These calculated values have been blurred a little, so none is exact.

Going by approximate r²SCAN (Ansatz, on VASP's structure, k points: 4, spin orbit: False), the segregation energy E_seg from the bulk for substitutional As on Si site 4 of plane 2, with 4 Si nearest neighbors, in sample 2 of an amorphous Pt0.50Si0.50 contact to Si should be -1.33 eV.
Method: approximate HSE06; property: energy of the highest saddle point for an impurity jump; structure: the N–vacancy pair moving on the O sublattice in θ-Al2O3 (singly negative) (remark: At the highest saddle the closed shell isn't the lowest electronic state); value: 4.2 eV.
For a defect pair of interstitial H and Ga on the Zn site in InGaZnO4 (P2/m, ordered alloy structure), the approximate HSE06 pairing energy (neutral pair from neutral constituents, energy released on pairing) is about -0.1 eV.
Our approximate r²SCAN estimate of the segregation energy relative to bulk silicon for Li as an interstitial at the interface of Ge on Si(111) (1.95×10¹⁴ per cm²) is about 0.03 eV.
Modelling the Re–vacancy pair moving on the Rh sublattice in fcc Rh with approximate r²SCAN, one finds that the vacancy formation energy (VFE) is 1.55 eV.
The approximate HSE06 data give the interfacial segregation energy relative to bulk GaAs for Sc in place of Al or Ga at the interface of AlAs on GaAs(001) (1.56×10¹⁴ per cm²) as about -0.12 eV.
Property: band offset VBM(BaSnF6) − VBM(CdS); system: a rhombohedral BaSnF6(01-12)/cubic CdS(110) stack; approximate r²SCAN+rVV10 with HSE06 band edges value: about -4.39 eV.
The approximate HSE06 with spin–orbit coupling functional places the band offset VBM(In0.1875Al0.8125As0.6875Sb0.3125) − VBM(InAs0.6875Sb0.3125) for the In0.1875Al0.8125As0.6875Sb0.3125/InAsSb (Sb content 31.25%) heterojunction grown on GaSb(001) (remark: a layer has next to no gap) at -0.43 eV.
At the approximate HSE06 level, the metastable (2-/3-) charge transition level below the CBM for Mg on Ti's site next to Mg on Ti's site in tetragonal SrTiO3 (I4/mcm) (remark: sensitive to the host's soft mode; the perfect host can distort, which the reference lacks; the host may rearrange around Mg_Ti–Mg_Ti(-2)) is about 1.7 eV.
